- hexagonal rhenium (Re) (P63/mmc), dilute solid solution of iridium: ML-DFT (r2SCAN) heat of solution from its element -0.7 eV
- solid solution of technetium in gold at a temperature of 400 K: ML-DFT (r2SCAN) free energy of segregation to grain boundaries -0.1 eV
- (111)-oriented orthorhombic Ca3IrO5 surface (Amm2): ML-DFT (r2SCAN) surface energy 1.1 J/m2
- monoclinic K12Sr6Si2SnP12 (P21): ML-r2SCAN+rVV10 bulk modulus 30 GPa
- monoclinic NaAlGe2O6 (C2/c): ML-DFT (r2SCAN) mean electron effective mass 0.4 m_e
- tetragonal Zn6In3Ni3Ir6Ru2Au3 (P4/mmm): ML-DFT (r2SCAN) estimated band gap 0.0 eV
- Na3AgU2Te6 (P4/mmm): ML-r2SCAN+rVV10 formation energy -1.0 eV/atom
- rhombohedral GaGeS (R-3m): ML-HSE06 with spin-orbit coupling estimated band gap 1.0 eV